Neural-network predictions for possibly hypothetical materials (not calculations)

Crystal; Space group; Functional; Remark; Result
Ti12Co3Ge; P4/mmm; ML-r2SCAN; -; bulk resistivity × electron mean free path 20.3 ×10⁻¹⁶ Ω m²
Ba2SrAl3F15; P1; ML-r2SCAN with spin–orbit coupling; -; α (VB spin splitting) 0.0810 eV Å
NiAl(110) on CdF2(110) (fluorite structure); -; ML-r2SCAN+rVV10; this method failed a lab check; work of adhesion (capped at twice the metal surface energy) 1.32 J/m2
AuSe (gold monoselenide); C2/m; ML-r2SCAN+rVV10; -; N(E_F) 0.074 per eV per atom
Sr6GeInB6O18; P-1; ML-r2SCAN+U; -; F_vib including zero-point energy at 200 K 76.1 meV/atom
Sn2GaTi6; P-62m; ML-r2SCAN; -; speed of sound (longitudinal) 5.67 km s⁻¹
Al(SO4)F; C2/c; ML-r2SCAN; -; highest infrared intensity among the vibrational modes 1017 km/mol
ZrO (zirconium(II) oxide); P-62m; ML-r2SCAN; -; average phonon wavenumber 331 cm⁻¹